{"formula": "AlSb(110) contacted by CaAg", "xc": "ML-r2SCAN with HSE06 band edges", "remark": "this method failed a lab check", "electron barrier [eV]": 0.71}
{"formula": "AlSb(001) contacted by ZrNi", "xc": "ML-r2SCAN with HSE06 band edges", "remark": "this method failed a lab check", "electron barrier [eV]": 0.88}
{"formula": "diamond(001) contacted by MoNi4", "xc": "ML-r2SCAN with HSE06 band edges", "remark": "this method failed a lab check", "electron barrier [eV]": 4.38}
{"formula": "Zr2Ag on Si(111), with segregated Zr", "xc": "ML-r2SCAN with HSE06 band edges", "remark": "this method failed a lab check", "electron barrier [eV]": 0.26}
{"formula": "AlGaN2(000-1) contacted by YGa6", "xc": "ML-r2SCAN with HSE06 band edges", "remark": "this method failed a lab check", "electron barrier [eV]": 1.82}
{"formula": "6H-SiC(0001) contacted by TiPdGe", "xc": "ML-r2SCAN with HSE06 band edges", "remark": "this method failed a lab check", "electron barrier [eV]": 0.81}
{"formula": "InAlP2(001) contacted by ScRh3", "xc": "ML-r2SCAN with HSE06 band edges", "remark": "this method failed a lab check", "electron barrier [eV]": 0.94}
{"formula": "AlGaSb2(001) contacted by ScB2", "xc": "ML-r2SCAN with HSE06 band edges", "remark": "this method failed a lab check", "electron barrier [eV]": 0.44}
{"formula": "Ge(111) contacted by YTe", "xc": "ML-r2SCAN with HSE06 band edges", "remark": "this method failed a lab check", "electron barrier [eV]": 0.50}
{"formula": "In2AsP(110) contacted by TaPd3", "xc": "ML-r2SCAN with HSE06 band edges", "remark": "this method failed a lab check", "electron barrier [eV]": -0.03}
{"formula": "H-terminated diamond(001) contacted by YGa2", "xc": "ML-r2SCAN with HSE06 band edges", "remark": "this method failed a lab check", "electron barrier [eV]": 4.07}
{"formula": "O-terminated diamond(001) contacted by ZrCu5", "xc": "ML-r2SCAN with HSE06 band edges", "remark": "this method failed a lab check", "electron barrier [eV]": 3.58}
{"formula": "GaN(000-1) contacted by VNi2", "xc": "ML-r2SCAN with HSE06 band edges", "remark": "this method failed a lab check", "electron barrier [eV]": 0.77}
{"formula": "Si(111) contacted by Ag3Sn, with Pd segregation", "xc": "ML-r2SCAN with HSE06 band edges", "remark": "this method failed a lab check", "electron barrier [eV]": 0.64}
{"formula": "c-BN(110) contacted by ReSi", "xc": "ML-r2SCAN with HSE06 band edges", "remark": "this method failed a lab check", "electron barrier [eV]": 3.01}
{"formula": "Ge(111) contacted by NiZn", "xc": "ML-r2SCAN with HSE06 band edges", "remark": "this method failed a lab check", "electron barrier [eV]": 0.58}
{"formula": "Ge(110) contacted by Y2In", "xc": "ML-r2SCAN with HSE06 band edges", "remark": "this method failed a lab check", "electron barrier [eV]": 0.53}
{"formula": "Si(111) contacted by ScGa2, with As segregation", "xc": "ML-r2SCAN with HSE06 band edges", "remark": "this method failed a lab check", "electron barrier [eV]": 0.21}
{"formula": "SiGe(001) contacted by ScZn", "xc": "ML-r2SCAN with HSE06 band edges", "remark": "this method failed a lab check", "electron barrier [eV]": 0.29}
{"formula": "Nb2AlC on Si(001)", "xc": "ML-r2SCAN with HSE06 band edges", "remark": "this method failed a lab check", "electron barrier [eV]": 0.29}
{"formula": "GaN(000-1) contacted by Pd2Ge", "xc": "ML-r2SCAN with HSE06 band edges", "remark": "this method failed a lab check", "electron barrier [eV]": 2.19}
{"formula": "GaN(10-10) contacted by ZrSi2", "xc": "ML-r2SCAN with HSE06 band edges", "remark": "this method failed a lab check", "electron barrier [eV]": 0.74}
{"formula": "CdZnTe2(110) contacted by Ni2Ge", "xc": "ML-r2SCAN with HSE06 band edges", "remark": "this method failed a lab check", "electron barrier [eV]": 0.56}
{"formula": "Ge(001) contacted by ReB2", "xc": "ML-r2SCAN with HSE06 band edges", "remark": "this method failed a lab check", "electron barrier [eV]": 0.56}